Surrogate-model predictions

When rhombohedral ZnTiO₃(0001) on top of trigonal BaMg₂P₂(0001) is calculated with ML-predicted r²SCAN+rVV10, the work of separation is 1.64 J/m².
We ran ML-predicted r²SCAN+rVV10 on hexagonal Cd(0001) on top of trigonal BaMg₂As₂(0001) (remark: this method failed a lab check: work of separation) and found that its work of separation is 0.77 J/m².
We ran ML-predicted r²SCAN+rVV10 on Im-3m W(111) on P-31m Ta2N(0001) and found that its work of separation is 5.4 J/m².
We ran ML-predicted r²SCAN+rVV10 on C11b TaNi₂(112) on top of monoclinic MgV₂O₆(001) (remark: this method failed a lab check: work of separation) and found that its work of separation is 2.63 J/m².
We ran ML-predicted r²SCAN+rVV10 on cubic BaS(100) on top of half-Heusler YPtSb(110) and found that its work of separation is 0.88 J/m².
We ran ML-predicted r²SCAN+rVV10 on I4/mmm In(101) on Fddd RuAl2(111) (remark: this method failed a lab check: work of separation) and found that its work of separation is 1.72 J/m².
When hexagonal Ru₇B₃(101̄0) on top of rhombohedral BaGeF₆(101̄0) is calculated with ML-predicted r²SCAN+rVV10 (remark: this method failed a lab check: work of separation), the work of separation is 0.51 J/m².
When face-centered cubic Au(110) on top of hexagonal MnTe(0001) is calculated with ML-predicted r²SCAN+rVV10 (remark: this method failed a lab check: work of separation), the work of separation is 1.29 J/m².
When P-3m1 Hf2N2S(0001) on R-3m RbNdO2(0001) is calculated with ML-predicted r²SCAN+rVV10, the work of separation is 0.45 J/m².
We ran ML-predicted r²SCAN+rVV10 on tetragonal Ba₂Nb₅O₉(001) on top of cubic SrCl₂(110) (remark: this method failed a lab check: work of separation) and found that its work of separation is 0.7 J/m².
We ran ML-predicted r²SCAN+rVV10 on Fm-3m Pd(111) on P42/mnm ZnF2(101) (remark: this method failed a lab check: work of separation) and found that its work of separation is 0.84 J/m².
When cubic LaTe(100) on top of cubic ZrB₁₂(100) is calculated with ML-predicted r²SCAN+rVV10, the work of separation is 2 J/m².